Neural-network predictions for known or invented materials (not calculations).

crystal; theory; remark; result
film of Ni3Sn4(100) on BaCu4S3(010); ML-r2SCAN+rVV10 with HSE06 band edges; this method failed a lab check; electron barrier 0.03 eV
amorphous As64Y36 oxynitride with 7% N; ML-r²SCAN; a learned potential made the glass; formation energy -2.46 eV/atom